* ZrNi<sub>3</sub>/AlN(10-10): ML-r2SCAN with HSE06 band edges (remark: this method failed a lab check) n-type barrier height 2.84 eV
* BeCu/SiGe(110): ML-r2SCAN with HSE06 band edges (remark: this method failed a lab check) n-type barrier height 0.65 eV
* AuPb<sub>2</sub>/GaP(001): ML-r2SCAN with HSE06 band edges (remark: this method failed a lab check) n-type barrier height 1.42 eV
* NiBi2 on 4H-SiC(0001): ML-r2SCAN with HSE06 band edges (remark: this method failed a lab check) n-type barrier height 1.35 eV